Values estimated by a neural network for known or invented materials (not first-principles results).

[ML-r2SCAN+rVV10] thallium gallium nitride (TlGa3N2) (P63/mmc, #194): bulk modulus = 100 GPa
[ML-r2SCAN+rVV10] potassium neptunium bromide (K2NpBr4) (C2/m, #12): ΔEf = -1.85 eV/atom
[ML-DFT-r2SCAN] scandium yttrium oxide (Sc3Y5O12) (P1, #1) (remark: without LO-TO splitting): highest phonon wavenumber at q = 0 (without LO–TO splitting) = 630 1/cm
[ML-HSE06+D3] barium scandium oxide (Ba3Sc4O9) (R-3c, #167): low-frequency dielectric constant = 26.3